Estimates from a network trained on simulations for possibly hypothetical materials (not first-principles results)

interface between Cu2Sb and 6H-SiC(000-1); ML-r2SCAN; interfacial energy: 1.60 J/m2
interface between CoAl and GaN(000-1); ML-r2SCAN; interfacial energy: 1.11 J/m2
interface between W2B and Si(110), with Te segregated at the interface; ML-r2SCAN; interfacial energy: 1.68 J/m2
interface between YNi3 and Cd2SeTe(110); ML-r2SCAN; interfacial energy: -0.22 J/m2
interface between PdSn and InGaAs2(110); ML-r2SCAN; interfacial energy: 0.74 J/m2
Rh on β-Ga2O3(001); ML-r2SCAN; interfacial energy: 2.34 J/m2
interface between HfN and 4H-SiC(0001); ML-r2SCAN; interfacial energy: 0.67 J/m2
HfRu on c-BN(001); ML-r2SCAN; interfacial energy: 3.37 J/m2